Machine-learning estimates, not calculations

* Ca(111) in contact with SrSnO3(001) (orthorhombic perovskite type): surrogate r2SCAN+rVV10 (remark: this method failed a lab check: a work of adhesion's change between two substrates) work of separation 3.34 J/m²
* LaTaO4(001) [P2_1/c]/MnTiO3(01-12) [R-3] interface: surrogate r2SCAN+rVV10 work of separation 1.41 J/m²
* SrTiN2(001) [P4/nmm]/As2O5(100) [P2_12_12_1] interface: surrogate r2SCAN+rVV10 work of separation 2.14 J/m²
* ThSe2(100) [Pnma]/P(010) [Cmce] interface: surrogate r2SCAN+rVV10 work of separation 0.2 J/m²